Estimates, from a fitted model

Columns: ML-estimated c lattice parameter [Å]; ML-estimated enthalpy of formation [eV/atom]
Os₀.₅₇Rh₀.₄₃ (P6₃/mmc, #194), 7.34, -0.01
Ag₃Ba (P6₃/mmc, #194), 9.95, -0.17
Ge₂PrS₂ (I4/mmm, #139), 12.90, -1.19
Bi₂Br₂O₅Sr₃ (I4/mmm, #139), 17.89, -2.28
KP₂ (P6₃/mmc, #194), 8.68, -0.47
SrNa0.3Ag0.7TeF (P4/nmm), 12.47, -2.20
Gd₀.₄₄Nd₀.₅₆SbO₄ (I4₁/amd, #141), 8.91, -2.63
Ca3F6P (P-31m), 9.42, -3.65
Ca₂Fe₁₇ (R3̄m, #166), 10.30, 0.01
Pb₀.₀₁Bi₀.₄₉Sb₁.₅S₀.₂₄Te₂.₇₆ (R3̄m, #166), 42.60, -0.14
B₂CrIr₅La₂ (P4/mbm, #127), 4.104, -0.62
CuF₃Li (I4/mcm, #140), 9.68, -2.38
AlDyIn (P6/mmm, #191), 4.834, -0.55
CaSb₂Sr₂ (P3̄m1, #164), 7.40, -1.15
ClLa₂LuO₄ (P4/mmm, #123), 10.78, -3.66
Li3Sb0.6Sn0.4S4 (I-42m), 11.06, -1.01
La₇Si₃ (P6₃mc, #186), 9.33, -0.57
CaSi2Sb2 (P-3m1), 11.85, -0.36
ordered ZnSn₀.₅Si₀.₅P₂ (I4̄, #82), 11.03, -0.34
PH3CuGe2O3 (R-3), 11.58, -0.88
O₁₂SYb₆ (R3̄, #148), 8.58, -3.35
Cu2BaSn0.9Ge0.1Se4 (I-4), 12.37, -0.84
ZrSn₀.₉Ge₀.₁Te (P4/nmm, #129), 9.81, -0.87
LaNbOP (P4/nmm, #129), 10.77, -2.23